Surrogate-model predictions for possibly hypothetical materials (not simulated directly):

Ca₁₁Ti₂Ru₆O₂₅ (I4/mmm, no. 139); ML-r2SCAN meta-GGA; cohesive energy: 5.72 eV/atom
SrNi₃As₂ (C2/m, no. 12); ML-r2SCAN meta-GGA; cohesive energy: 4.15 eV/atom
LaIn₈Bi₃Mo₄O₃₂ (R3m, no. 160); ML-r2SCAN meta-GGA; cohesive energy: 4.82 eV/atom
RuCa₄Ga₆Al₆ (R3̄m, no. 166); ML-r2SCAN meta-GGA; cohesive energy: 3.52 eV/atom
YPtSbO₆ (P3̄1c, no. 163); ML-r2SCAN meta-GGA; cohesive energy: 5.23 eV/atom
CuHg₂GaTe₄ (I4̄2m, no. 121); ML-r2SCAN+rVV10; cohesive energy: 2.56 eV/atom
MgZn₂CuNi₃₆O₄₀ (P1̄, no. 2); ML-r2SCAN meta-GGA; cohesive energy: 4.85 eV/atom
BaTa₄N₈ (P1̄, no. 2); ML-r2SCAN+rVV10; cohesive energy: 6.88 eV/atom
Li₃Ce₅AlGa₂H₅ (Imm2, no. 44); ML-r2SCAN meta-GGA; cohesive energy: 3.36 eV/atom
NbPdSe₄ (Cm, no. 8); ML-r2SCAN+rVV10; cohesive energy: 4.30 eV/atom
Nb₉Ga₃W₄C₁₆ (P6₃/mmc, no. 194); ML-r2SCAN+rVV10; cohesive energy: 7.41 eV/atom
Ba₃Ag₂Sn₂ (C2/m, no. 12); ML-r2SCAN meta-GGA; cohesive energy: 3.15 eV/atom
Tl₂N₂Se₇ (C2/c, no. 15); ML-r2SCAN meta-GGA; cohesive energy: 2.75 eV/atom
La₁₀Ga₂Si₉Au₇ (Pmm2, no. 25); ML-r2SCAN meta-GGA; cohesive energy: 4.88 eV/atom
Mg₃Ta₄Zn₄Co (Amm2, no. 38); ML-r2SCAN meta-GGA; cohesive energy: 3.95 eV/atom
ordered Ba₀.₂Sr₀.₈La₃ (P4/mmm, no. 123); ML-r2SCAN meta-GGA; cohesive energy: 3.33 eV/atom